Surrogate-model predictions

{"compound": "cubic BN", "system": "interstitial F next to interstitial H", "method": "ML-predicted HSE06", "reaction energy gain for F_i(-1) + H_i(-1) → F_i–H_i(-2) [eV]": -0.1}
{"compound": "hexagonal La2O3", "system": "complex of an extra Cu atom between lattice sites and the Sr-on-La substitution at nearest-neighbour separation", "method": "ML-predicted HSE06", "association energy for Sr_La(-1) + Cu_i(-1) → Sr_La–Cu_i(-2) [eV]": 0.1}
{"compound": "InGaZnO4", "space_group": "P2/m", "system": "Sb on the Ga site paired with Sb in place of one In atom, an ordered alloy", "method": "surrogate HSE06", "remark": "shallow levels aren't counted", "location of ε(+4/+2) above the valence band edge [eV]": 2.84}
{"compound": "antiferrodistortive SrTiO3", "system": "B on Sr's site next to a vacancy of Sr", "method": "ML-HSE06", "remark": "shallow levels aren't counted", "transition level above valence band (+2/+1) [eV]": 0.45}
{"compound": "rutile TiO2", "space_group": "P42/mnm", "system": "Na replacing a Ti atom next to substitutional Nb on the Ti sublattice", "method": "estimated HSE06", "binding energy at E_F = the host's own trapped hole's level [eV]": 0.23}
{"compound": "wurtzite GaN", "space_group": "P63mc", "system": "interstitial Be beside the Ga vacancy", "method": "surrogate HSE06", "remark": "shallow levels aren't counted", "ε(0/-1) − E_V [eV]": 1.52}
{"compound": "α-Al2O3", "system": "K_Al substitution paired with substitutional Zn on the Al sublattice", "method": "ML-predicted HSE06", "energy lowering upon pairing, K_Al(-1) + Zn_Al(-1) → K_Al–Zn_Al(-2) [eV]": 0.1}
{"compound": "C", "space_group": "Fd-3m", "system": "vanadium (V, which isn't a vacancy) on C's site next to interstitial F", "method": "surrogate HSE06", "binding energy (positive if they attract) (Fermi level at mid-gap) [eV]": 2.02}